These calculated values have been blurred a little, so none is exact.

The hole barrier from the lower sheet into the upper for a bilayer with PtSe$_2$ on top of PtTeS (remark: this method failed a lab check: barrier for holes), according to approximate r²SCAN+rVV10 with HSE06 band edges, is -0.4 eV.
Going by approximate HSE, the binding energy (positive if they attract) (between neutral defects) for a pair made of a Ga-on-Sn substitution and an In-on-Sn substitution in tetragonal rutile tin dioxide (remark: the host may rearrange around Ga_Sn–In_Sn(0)) should be 1.07 eV.
Approximate HSE | a pair made of an O-on-P substitution and a Si-on-Ga substitution in 3C-gallium phosphide (remark: O_P–Si_Ga(-2) has rearranged away from the named sites) | metastable transition level below conduction band (-1/-2) | 0.6 eV
Density functional theory with approximate HSE puts the binding energy (positive if they attract) (between neutral defects) for a pair made of a Zr-on-La substitution and an O vacancy in A-type lanthanum oxide (remark: a level of Zr_La(0) may be missing) at about -0.1 eV.
In approximate r²SCAN, the segregation energy (from the interior of Si0.75Ge0.25) associated with interstitial Br at the Si$_{0.75}$Ge$_{0.25}$/Si(110) interface (1.19×10¹⁴ atoms/cm²) (remark: another sort of site lies lower; the alloy is an ordered stand-in) is 0.03 eV.
In approximate HSE, the transition level below conduction band (-2/-4) associated with a pair made of a Sr-on-Hf substitution and an O vacancy in o-hafnium oxide (Pca2$_1$) is about 0.64 eV.
Approximate r²SCAN | a pair made of a C-on-O substitution and a F-on-O substitution in monoclinic zirconia (remark: the host may rearrange around C_O(+4)) | binding energy (positive if they attract) (C_O(+4) + F_O(+1) → C_O–F_O(+5)) | -0.19 eV
For a cubic ThN(100)/cubic Cu$_3$NbSe$_4$(100) Schottky contact (remark: this method failed a lab check: a barrier's change between two metals on one substrate), the approximate r²SCAN+rVV10 with HSE06 band edges hole barrier is about 1.83 eV.
The approximate HSE result for the binding energy (positive if they attract) (between neutral defects) of a pair made of a Li-on-Al substitution and an Y-on-Al substitution in 2H-aluminum nitride is 0.76 eV.
For the binding energy (positive if they attract) (Fermi level at the conduction band's bottom) of a pair made of an Al-on-Si substitution and a Ge-on-Si substitution in 4H-silicon carbide, approximate HSE yields -0.29 eV.
For the free energy of segregation to grain boundaries of the C impurity in Co at T = 750 K, approximate r²SCAN yields about -1.03 eV.
Based on approximate HSE, the binding energy (positive if they attract) (between neutral defects) for a pair made of an O-on-S substitution and a S vacancy in 2H-tungsten disulfide (P6$_3$/mmc) is estimated at about -0.50 eV.
Checked the approximate r²SCAN (Ansatz, on a learned potential's structure, mesh ang: 24) segregation energy per defect for a Σ9(114) grain boundary in W with its roomy atom taken out and got about -3.4 eV.
Approximate HSE | In diffusing interstitially in silicon (Fd-3m, diamond-cubic, +1 charge state) | migration barrier (in all three dimensions) | 0.73 eV
Within the approximate r²SCAN approximation, the free energy of segregation to grain boundaries for the O impurity in Al at T = 850 K takes the value -0.2 eV.
According to approximate r²SCAN, the energy relative to the main interface site (as an interstitial, in the interior of In0.5Ga0.5P) for interstitial Cu at the In$_{0.5}$Ga$_{0.5}$P/GaAs(001) interface (1.56×10¹⁴ atoms/cm²) equals -0.1 eV.
